Surrogate-model predictions

| compound | space group | system | functional | result |
|---|---|---|---|---|
| SiC | P63mc | 0 state of Si-site As with an adjacent Si vacancy, 4H | ML-predicted r2SCAN | kinetic barrier to long-range diffusion 4.54 eV |
| bixbyite Y$_2$O$_3$ | - | interstitial vanadium diffusion, triply positive | ML-estimated r²SCAN | migration barrier 1.96 eV |
| ZrO2 | P21/c | Al migration by the interstitial mechanism, monoclinic, charge +1 | surrogate r2SCAN | rate-limiting migration barrier 2.51 eV |
| rutile TiO2 | - | Mn_int [+3] | ML-r2SCAN | long-range migration barrier 1.13 eV |
| ZnTe | F-43m | interstitial As diffusion, zinc-blende, charge 0 | estimated HSE06 | migration enthalpy 0.45 eV |
| LaAlO3 | R-3c | Au migration by the interstitial mechanism, rhombohedral, charge -1 | ML-HSE06 | migration barrier 1.31 eV |
| wurtzite BeO | - | +4 state of mobile interstitial Zr | ML-predicted r2SCAN | energy barrier for diffusion (excluding formation) 2.58 eV |